{"compound": "HfTi2PtRh2Al3", "space_group": "Amm2", "method": "ML-DFT-r2SCAN", "hyperbolic window width [eV]": 0.000}
{"compound": "MgPt6Te2", "space_group": "F222, orthorhombic", "method": "ML-DFT-r2SCAN", "hyperbolic window width [eV]": 0.000}
{"compound": "CeV3Cr2CoP5", "space_group": "P4mm", "method": "ML-DFT-r2SCAN", "hyperbolic window width [eV]": 0.000}
{"compound": "TaW2Zn3", "space_group": "P4/mmm, tetragonal", "method": "ML-DFT-r2SCAN", "hyperbolic window width [eV]": 0.000}
{"compound": "Al56MoTa3Zr4", "space_group": "C2/c, monoclinic", "method": "ML-DFT-r2SCAN", "hyperbolic window width [eV]": 0.000}
{"compound": "Pt2RhS6", "space_group": "C2/m", "method": "ML-DFT-r2SCAN", "hyperbolic window width [eV]": 0.000}
{"compound": "Ba2La2Si4TmY", "space_group": "P2/m, monoclinic", "method": "ML-DFT-r2SCAN", "hyperbolic window width [eV]": 0.000}
{"compound": "Mg5PdB2Ti2", "space_group": "P4/mbm", "method": "ML-DFT-r2SCAN", "hyperbolic window width [eV]": 0.000}
{"compound": "Cu2Pd5Sr4", "space_group": "P2/m, monoclinic", "method": "ML-DFT-r2SCAN", "hyperbolic window width [eV]": 0.000}
{"compound": "Fr3As", "space_group": "P63/mmc", "method": "ML-r2SCAN+rVV10", "hyperbolic window width [eV]": 0.000}
{"compound": "Ca4Cu7Ir4Ni2Zn5", "space_group": "Cm, monoclinic", "method": "ML-DFT-r2SCAN", "hyperbolic window width [eV]": 0.000}
{"compound": "Au2IrY", "space_group": "P4/mmm, tetragonal", "method": "ML-DFT-r2SCAN", "hyperbolic window width [eV]": 0.000}
{"compound": "Au3K2", "space_group": "Immm, orthorhombic", "method": "ML-DFT-r2SCAN", "hyperbolic window width [eV]": 0.564}
{"compound": "CaRu5Y6Zr4", "space_group": "I4/mmm, tetragonal", "method": "ML-DFT-r2SCAN", "hyperbolic window width [eV]": 0.000}
{"compound": "Ga4Mg2RhTa", "space_group": "Pm, monoclinic", "method": "ML-DFT-r2SCAN", "hyperbolic window width [eV]": 0.000}
{"compound": "AsNb2PS2", "space_group": "Imm2, orthorhombic", "method": "ML-DFT-r2SCAN", "hyperbolic window width [eV]": 0.030}
{"compound": "Sr3Zn2Ga4", "space_group": "C2/m", "method": "ML-DFT-r2SCAN", "hyperbolic window width [eV]": 0.000}
{"compound": "Ge2IrPt", "space_group": "Pmma, orthorhombic", "method": "ML-DFT-r2SCAN", "hyperbolic window width [eV]": 0.001}
{"compound": "Ca3NaPd8", "space_group": "R3m, rhombohedral", "method": "ML-DFT-r2SCAN", "hyperbolic window width [eV]": 0.000}
{"compound": "Ba2LiRh", "space_group": "R3m, rhombohedral", "method": "ML-r2SCAN+rVV10", "hyperbolic window width [eV]": 0.000}
{"compound": "Au4Ba2Ga3Ge", "space_group": "P-4m2, tetragonal", "method": "ML-DFT-r2SCAN", "hyperbolic window width [eV]": 0.000}
{"compound": "Cu2LaRu2", "space_group": "C2/m, monoclinic", "method": "ML-DFT-r2SCAN", "hyperbolic window width [eV]": 0.000}
{"compound": "Al3La2Pd4Zr", "space_group": "P-4m2, tetragonal", "method": "ML-DFT-r2SCAN", "hyperbolic window width [eV]": 0.000}
{"compound": "IrCuW2", "space_group": "Cm", "method": "ML-DFT-r2SCAN", "hyperbolic window width [eV]": 0.000}
{"compound": "B4Ir4Zr", "space_group": "P42/nmc, tetragonal", "method": "ML-DFT-r2SCAN", "hyperbolic window width [eV]": 0.000}
{"compound": "Sr8AlGa12P3Au16", "space_group": "Cmm2", "method": "ML-DFT-r2SCAN", "hyperbolic window width [eV]": 0.000}
{"compound": "Al3Cu4La3", "space_group": "P-62m, hexagonal", "method": "ML-DFT-r2SCAN", "hyperbolic window width [eV]": 0.000}
{"compound": "GeNiRh2", "space_group": "Fmmm, orthorhombic", "method": "ML-DFT-r2SCAN", "hyperbolic window width [eV]": 0.000}
{"compound": "AgPdS4", "space_group": "C2/m, monoclinic", "method": "ML-r2SCAN+rVV10", "hyperbolic window width [eV]": 0.059}
{"compound": "Au2Hf2Pd3", "space_group": "C2/m, monoclinic", "method": "ML-DFT-r2SCAN", "hyperbolic window width [eV]": 0.000}
{"compound": "AuGa3Sr2", "space_group": "Fmmm, orthorhombic", "method": "ML-DFT-r2SCAN", "hyperbolic window width [eV]": 0.000}
{"compound": "BaCaGe2Zn2", "space_group": "P-3m1, trigonal", "method": "ML-DFT-r2SCAN", "hyperbolic window width [eV]": 0.000}